Estimates for ideal, clean interfaces

{"compound": "cubic FeNi3(111) with a tetragonal CoSn2(101) overlayer", "method": "ML-r2SCAN+rVV10", "ideal work of separation (W_sep) [J m⁻²]": 2.78}
{"compound": "rhombohedral Bi2Se3(0001) with a cubic CoGa(110) overlayer", "method": "ML-r2SCAN+rVV10", "remark": "this method failed a lab check: work of separation", "ideal work of separation (W_sep) [J m⁻²]": 0.77}
{"compound": "orthorhombic Mg2SiO4(010) with a bcc Li(110) overlayer", "method": "ML-r2SCAN+rVV10", "remark": "this method failed a lab check: work of separation", "ideal work of separation (W_sep) [J m⁻²]": 1.71}
{"compound": "rhombohedral MgAl2Se4(0001) with a hexagonal K3P(10-10) overlayer", "method": "ML-r2SCAN+rVV10", "ideal work of separation (W_sep) [J m⁻²]": 0.25}
{"compound": "tetragonal HfO2(100) with a CsCl-type HoHg(100) overlayer", "method": "ML-r2SCAN+rVV10", "remark": "this method failed a lab check: work of separation", "ideal work of separation (W_sep) [J m⁻²]": 2.09}
{"compound": "Zn(0001) on HfSi(210) (FeB structure)", "method": "ML-r2SCAN+rVV10", "remark": "this method has passed no lab check, and failed one on pairs that react", "separation work [J m⁻²]": 1.88}
{"compound": "Fm-3m Co2MnGe(110) on Fm-3m NaI(110)", "method": "ML-r2SCAN+rVV10", "remark": "this method failed a lab check: work of separation", "ideal work of separation (W_sep) [J m⁻²]": 0.6}
{"compound": "rhombohedral Ba3As2O8(01-12) with a cubic ZrOS(110) overlayer", "method": "ML-r2SCAN+rVV10", "ideal work of separation (W_sep) [J m⁻²]": 1.34}
{"compound": "D0a TaNi3(001) with a cubic Yb(100) overlayer", "method": "ML-r2SCAN+rVV10", "ideal work of separation (W_sep) [J m⁻²]": 3.03}
{"compound": "C2/m Ni3Sn4(001) on Pbca ZnSb(010)", "method": "ML-r2SCAN+rVV10", "remark": "this method failed a lab check: work of separation", "ideal work of separation (W_sep) [J m⁻²]": 1.22}
{"compound": "rhombohedral Ti5Al2C3(0001) with a L12 ScRh3(110) overlayer", "method": "ML-r2SCAN+rVV10", "ideal work of separation (W_sep) [J m⁻²]": 5.25}
{"compound": "monoclinic Pd7Se2(001) with a hexagonal Hf5Si3(10-10) overlayer", "method": "ML-r2SCAN+rVV10", "ideal work of separation (W_sep) [J m⁻²]": 4.28}
{"compound": "Fm-3m Ag(110) on Pm-3m YZn(100)", "method": "ML-r2SCAN+rVV10", "ideal work of separation (W_sep) [J m⁻²]": 2.43}
{"compound": "Pm-3m PrB6(111) on Pnma Ca2Ge(100)", "method": "ML-r2SCAN+rVV10", "remark": "this method failed a lab check: work of separation", "ideal work of separation (W_sep) [J m⁻²]": 1}
{"compound": "half-Heusler TaRuSb(110) with a L12 Ni3Si(110) overlayer", "method": "ML-r2SCAN+rVV10", "remark": "this method failed a lab check: work of separation", "ideal work of separation (W_sep) [J m⁻²]": 4.19}
{"compound": "Co(0001) on Hf-ended SrHfO3(010) (orthorhombic perovskite structure)", "method": "ML-r2SCAN+rVV10", "remark": "this method failed a lab check: a work of adhesion's change between two substrates", "separation work [J m⁻²]": 1.52}
{"compound": "hexagonal Be(0001) with a tetragonal Ni2B(101) overlayer", "method": "ML-r2SCAN+rVV10", "ideal work of separation (W_sep) [J m⁻²]": 4.12}
{"compound": "rhombohedral KErTe2(10-14) with a trigonal Sc2C(01-11) overlayer", "method": "ML-r2SCAN+rVV10", "remark": "this method failed a lab check: work of separation", "ideal work of separation (W_sep) [J m⁻²]": 1.05}
{"compound": "orthorhombic LaOS(201) with a TiO2(100) (P42/mnm) overlayer", "method": "ML-r2SCAN+rVV10", "ideal work of separation (W_sep) [J m⁻²]": 0.98}
{"compound": "tetragonal Sn(100) with a tetragonal Nb3Si2(111) overlayer", "method": "ML-r2SCAN+rVV10", "ideal work of separation (W_sep) [J m⁻²]": 2.55}
{"compound": "orthorhombic Mg2SiO4(100) with an orthorhombic SrCaSi(100) overlayer", "method": "ML-r2SCAN+rVV10", "ideal work of separation (W_sep) [J m⁻²]": 1.4}
{"compound": "fcc Al(111) with an orthorhombic FeB(110) overlayer", "method": "ML-r2SCAN+rVV10", "ideal work of separation (W_sep) [J m⁻²]": 3.09}
{"compound": "tetragonal MgSiAs2(101) with a cubic SnF3(100) overlayer", "method": "ML-r2SCAN+rVV10", "ideal work of separation (W_sep) [J m⁻²]": 0.85}
{"compound": "Cmcm ZrSi2(010) on P-6m2 NbN(10-12)", "method": "ML-r2SCAN+rVV10", "ideal work of separation (W_sep) [J m⁻²]": 4.2}
{"compound": "hexagonal GaN(11-20) with a palmierite-type Ba3V2O8(0001) overlayer", "method": "ML-r2SCAN+rVV10", "ideal work of separation (W_sep) [J m⁻²]": 0.72}
{"compound": "orthorhombic BaTiO3(100) with a hexagonal Ho(10-10) overlayer", "method": "ML-r2SCAN+rVV10", "remark": "this method failed a lab check: work of separation", "ideal work of separation (W_sep) [J m⁻²]": 2.91}
{"compound": "anti-ThCr2Si2-type Gd2BiO2(001) with a hexagonal LaGa2(10-12) overlayer", "method": "ML-r2SCAN+rVV10", "ideal work of separation (W_sep) [J m⁻²]": 2.18}
{"compound": "orthorhombic SrZrO3(010) with an orthorhombic YCuS2(100) overlayer", "method": "ML-r2SCAN+rVV10", "ideal work of separation (W_sep) [J m⁻²]": 1.15}
{"compound": "monoclinic Ir4Si5(001) with a cubic YPt3(100) overlayer", "method": "ML-r2SCAN+rVV10", "ideal work of separation (W_sep) [J m⁻²]": 4.79}
{"compound": "P42/n Nb3Si(100) on Fm-3m Au(100)", "method": "ML-r2SCAN+rVV10", "ideal work of separation (W_sep) [J m⁻²]": 3.47}
{"compound": "PbFCl-type CaHBr(001) with a body-centered tetragonal In(110) overlayer", "method": "ML-r2SCAN+rVV10", "remark": "this method failed a lab check: work of separation", "ideal work of separation (W_sep) [J m⁻²]": 0.22}
{"compound": "rhombohedral BaSnF6(10-10) with a tetragonal WO3(001) overlayer", "method": "ML-r2SCAN+rVV10", "ideal work of separation (W_sep) [J m⁻²]": 0.33}